Neural-network predictions:

cubic Mg3Sb2 [No. 206], Sb interstitial migration, ion charge: 3, path: the easiest by ML-r2SCAN on a learned potential's paths → migration energy ΔE_m 0.65 eV
monoclinic Lu3Cr3As2O13 [No. 12] by ML-r2SCAN+U → ΔE_f -2.64 eV/atom